In place of calculations or measurements, all entries below give a machine-learned model's estimate of what the named method would yield. Some random noise has been added.

The ML-HSE06 functional places the binding energy (separated minus paired, all defects neutral) for Se on the O sublattice in the first coordination shell of the Cr_i defect in anatase TiO2 at 0.13 eV.
For Mn at an interstitial site immediately neighbouring the Al_i defect in zinc-blende GaAs, the ML-HSE06 defect binding energy (pair and separate parts all uncharged, positive means bound) is about 1.3 eV.
In the ML-HSE06 description of one Ga atom in place of a host Sn atom directly beside H at a site normally held by O in rutile SnO2, the binding energy (energy released when two neutral defects form a neutral pair) is 1.3 eV.
The entry for the first-neighbour pair formed by Bi on the N sublattice and a single Pd atom replacing Si in β-Si3N4 records the ML-HSE06 pair binding energy (neutral charge states, negative if unbound) as 5.2 eV.
At the ML-HSE06 level, the binding energy for substitutional O on the Se site and H on the Se sublattice on neighbouring sites in monolayer MoSe2 (remark: all defects neutral) is 0.1 eV.
We consider zircon, ZrSiO4 containing the Ta interstitial and the Al-on-Si substitution as nearest neighbours, for which the ML-HSE06 pair stabilization energy (energy saved by combining two neutral defects into a neutral complex) is 5.8 eV.
Using ML-HSE06, we find that the complex binding energy (sum of the two neutral formation energies minus that of the neutral pair) for the nearest-neighbour pair of one Mo atom in an interstitial position and one Hf atom in an interstitial position in zinc-blende AlAs is 1.3 eV.
